Estimates, from a fitted model

Columns: ML-estimated fundamental gap [electron volts]; ML-estimated highest optical phonon frequency [cm^-1]; ML-estimated formation enthalpy per atom [eV/atom]; ML-estimated thermal conductivity [W/(m K)]
HfB₆₆: 1.15 1204 -0.09 55
Sr₃N₁.₉O₀.₁: 1.16 476 -0.82 1.90
Sc1.2Gd0.8NiO4: 3.38 731 -3.10 3.24
Ca₂TmSbO₆: 4.17 739 -3.07 3.12
Si28H18N2O2: 1.64 1832 -0.10 4.59
Sr₃Ca₀.₉₉Cd₀.₀₁Nb₂O₉: 3.88 827 -3.24 2.02
Sr₂MoO₅: 3.51 888 -2.81 1.86
RbEr₀.₉₅Rh₀.₀₅S₂: 3.41 276 -2.07 2.08
YAgSe₂: 1.86 198 -1.39 1.00
In₁.₉₈Cu₀.₀₂Se₂.₉: 1.63 236 -0.62 1.46
CsTmZnS₃: 3.33 348 -1.78 1.27
Y₂W₄O₁₅ (P2₁/c): 3.97 1007 -2.65 2.56
Al₀.₄₁In₀.₅₉P: 2.28 430 -0.51 12.8
Ba(AgSe)₂: 1.63 163 -1.03 0.64
La₀.₅Nd₁.₅Ir₂O₇: 0.15 671 -2.26 2.80
NiSbS₃: 1.01 381 -0.37 2.02
CdIn2S3.9O0.1: 2.31 360 -0.80 2.72
Al₀.₂₁Ga₁.₇₉O₃: 5.12 787 -2.38 7.4
RbPb₀.₅Sn₀.₅I₃: 1.41 118 -1.00 0.276
Ga6Sn0.2Te10Pb0.8: 1.03 243 -0.47 0.95
Sm₀.₁AgBi₀.₉P₂S₆: 1.70 536 -0.36 0.85
MgB4P4S: 2.18 783 -0.59 32.1
KCl0.31I0.69: 6.30 137 -1.87 2.00
Cs₃La₂Zr₃Cu₃Se₁₁: 1.05 239 -1.51 0.73
Cd0.91Mg0.09Te: 1.69 227 -0.55 2.21
Ni₂HgS₂O₉: 3.68 1242 -1.36 2.46
InP₀.₈₁Sb₀.₁₉: 0.92 320 -0.29 9.2
Sr5Ti2N6: 2.08 774 -1.26 2.43
Er0.75NbDy2.25O7: 3.92 850 -3.64 0.96
CsNa₂ScO₃ (Pnma): 4.30 621 -2.40 1.32
Al₀.₀₉Ga₁.₉₁O₃ (C2/m): 4.96 787 -2.31 10.4
EuO₆SbTi: 3.28 797 -2.82 5.2